Approximate values from a learned model for possibly hypothetical materials

Calculations on ordered Cd<sub>0.25</sub>Hg<sub>0.75</sub>O in P3m1, #156 with ML-r2SCAN shifted to the HSE06 gap yield a refractive index at 589 nm (across c) of 2.5. With ML-r2SCAN+rVV10 shifted to the HSE06 gap, we obtain for TlBOSe in I-4m2, #119 a refractive index at 589 nm (across c) of 3.0. Calculations on Ba<sub>8</sub>As<sub>3</sub>PI<sub>4</sub> in R-3m, #166 with ML-r2SCAN+rVV10 shifted to the HSE06 gap yield a refractive index at 589 nm (across c) of 2.8. Calculations on CsDyO<sub>2</sub> in R-3m, #166 with ML-r2SCAN shifted to the HSE06 gap yield a refractive index at 589 nm (across c) of 2.0. Calculations on sodium tin trichloride in R3c, #161 with ML-r2SCAN+rVV10 shifted to the HSE06 gap yield a refractive index at 589 nm (across c) of 2.0. Calculations on MgMnO<sub>3</sub> ilmenite with ML-r2SCAN+U shifted to the HSE06 gap yield a refractive index at 589 nm (across c) of 2.4. Calculations on Ca<sub>3</sub>Mn<sub>2</sub>O<sub>6</sub> in I4/mmm, #139 with ML-r2SCAN+U shifted to the HSE06 gap yield a refractive index at 589 nm (across c) of 2.2. With ML-r2SCAN shifted to the HSE06 gap, we obtain for hafnium oxysulfide in P4/nmm, #129 a refractive index at 589 nm (across c) of 3.0. With ML-r2SCAN+U shifted to the HSE06 gap, we obtain for BaV<sub>5</sub>O<sub>8</sub> in R-3m, #166 a refractive index at 589 nm (across c) of 2.5. Calculations on CsRb<sub>2</sub>Au<sub>3</sub>P<sub>2</sub> in R-3m, #166 with ML-r2SCAN shifted to the HSE06 gap + SOC yield a refractive index at 589 nm (across c) of 3.5. With ML-r2SCAN shifted to the HSE06 gap, we obtain for sodium scandium tetrafluoride in I4<sub>1</sub>/a, #88 a refractive index at 589 nm (across c) of 1.5. With ML-r2SCAN+rVV10 shifted to the HSE06 gap, we obtain for Na<sub>7</sub>TlCl<sub>8</sub> in R-3m, #166 a refractive index at 589 nm (across c) of 1.7. With ML-r2SCAN shifted to the HSE06 gap + SOC, we obtain for CaPbMgCl<sub>6</sub> in P-31c, #163 a refractive index at 589 nm (across c) of 1.9. With ML-r2SCAN+rVV10 shifted to the HSE06 gap, we obtain for K3MgBr5 in I4/mcm a refractive index at 589 nm (across c) of 1.7. Calculations on BeCa2Ti2H14 in I4/mmm with ML-r2SCAN shifted to the HSE06 gap yield a refractive index at 589 nm (across c) of 2.4. With ML-r2SCAN+rVV10 shifted to the HSE06 gap, we obtain for FrLi<sub>2</sub>NbS<sub>4</sub> in I-42m, #121 a refractive index at 589 nm (across c) of 2.3.